Within ML-r2SCAN+rVV10, CaGeTe3 in P-31m, #162 (for T = 300 K) is found to have a percentage of κ_lat carried by phonon coherences of 4.2. Within ML-r2SCAN with HSE06 band edges, a Zr_Sc center in Sc3InSe3O3 in P-1, #2 (in the growth environment that most promotes this defect) (remark: further charges may be stable) is found to have a ΔEf(q = +1) with the Fermi energy at the VBM of -0.93 eV.